Predictions of a model fitted to DFT for possibly hypothetical materials.

| compound | space group | functional | remark | estimated onset–gap separation (E_onset − E_gap) [eV] |
|---|---|---|---|---|
| trigonal CsNaSbH | P3m1 | ML-r²SCAN+rVV10 shifted to the HSE06 gap | - | 0.18 |
| triclinic As3H14C9NCl2 | P-1 | ML-r²SCAN+rVV10 shifted to the HSE06 gap | - | 0.09 |
| tetragonal Gd2TiO5 | I4/m | ML-r²SCAN shifted to the HSE06 gap | - | 0.17 |
| orthorhombic Sm2Mg3Tl2Te4S4 | Cmcm | ML-r²SCAN+rVV10 shifted to the HSE06 gap | 4f levels left out | 0.60 |
| tetragonal Ag2GaAlTe4 | I-4 | ML-r²SCAN+rVV10 shifted to the HSE06 gap | - | 0.14 |
| NaVO2(IO3)2 | P21/c | ML-r²SCAN shifted to the HSE06 gap | - | 0.06 |
| orthorhombic Cs3PaS4 | Cmmm | ML-r²SCAN+rVV10 shifted to the HSE06 gap | - | 0.43 |
| rhombohedral ZnTi3O7 | R3 | ML-r²SCAN shifted to the HSE06 gap | - | 0.10 |
| monoclinic CsLuSnS3 | P21/m | ML-r²SCAN+rVV10 shifted to the HSE06 gap | - | 0.17 |
| Ni2HfZrS6 | R3 | ML-r²SCAN+rVV10 shifted to the HSE06 gap | - | 0.17 |
| monoclinic K2YPuSe4 | P2/m | ML-r²SCAN+rVV10 shifted to the HSE06 gap | - | 0.28 |
| triclinic TlAg3As2Au2O8 | P-1 | ML-r²SCAN+rVV10 shifted to the HSE06 gap | - | 0.55 |